{"compound": "Tl4Si5S12", "space_group": "P-1, no. 2", "method": "ML-HSE06", "estimated direct band gap [eV]": 3.36}
{"compound": "ZrTiMoO6", "space_group": "P-31c, no. 163", "method": "ML-HSE06", "estimated direct band gap [eV]": 1.67}
{"compound": "Ti5Sn2Ge3Te3O26", "space_group": "P-1, no. 2", "method": "ML-r2SCAN", "estimated direct band gap [eV]": 2.96}
{"compound": "Cl2MnF6", "space_group": "C2/m, no. 12", "method": "ML-HSE06", "estimated direct band gap [eV]": 1.68}